compound; space group; functional; vibrational contribution to the free energy at 50 K [meV atom⁻¹]
As2Cu2O10U; C2/m; ML-r2SCAN; 70.4
CsF2O2Ta; P21/m; ML-r2SCAN; 52.0
Ir3V4P4; I-42m; ML-r2SCAN; 45.8
As4BeMgSi2; I-4; ML-r2SCAN; 48.0